Estimated by a model fitted to DFT

hexagonal C(0001) on ZnTe(110) by estimated r2SCAN+rVV10 (remark: this method failed a lab check: work of separation) -> ideal work of separation (W_sep) 0.24 J m-2
Be(0001) on TaB2(10-12) by estimated r2SCAN+rVV10 -> ideal work of separation (W_sep) 3.14 J m-2
Rh(111) in contact with TaSi2(0001) by estimated r2SCAN+rVV10 (remark: this method has passed no lab check, and failed one on pairs that react) -> separation work 5.2 J m-2
P4/mmm TiAl(101) on Pnma Cr3C2(001) by estimated r2SCAN+rVV10 -> ideal work of separation (W_sep) 4.32 J m-2
PrCd(111) on TaTe2(20-1) by estimated r2SCAN+rVV10 -> ideal work of separation (W_sep) 1.39 J m-2
C2/m TaSb2(001) on P-31m Ta2N(10-10) by estimated r2SCAN+rVV10 -> ideal work of separation (W_sep) 3.92 J m-2
V2AlC(0001) on ferroelectric orthorhombic ZrO2(100) by estimated r2SCAN+rVV10 (remark: this method failed a lab check: work of separation) -> ideal work of separation (W_sep) 2.77 J m-2
V2AlC(0001) on AlF3(01-12) by estimated r2SCAN+rVV10 (remark: this method failed a lab check: work of separation) -> ideal work of separation (W_sep) 0.94 J m-2